Surrogate-model predictions

Task: estimate the ML-predicted hybrid DFT (HSE06) result for Hf migration by the interstitial mechanism in SiC [P63mc] (4H, charge +2).
Answer: migration barrier 2.13 eV

Q: What does ML-hybrid DFT (HSE06) give for Ti_Hf–B_Hf in monoclinic HfO2 [#14] (remark: shallow levels aren't counted)?
A: The charge-state transition level (3-/2-) referenced to the VBM is 5.24 eV.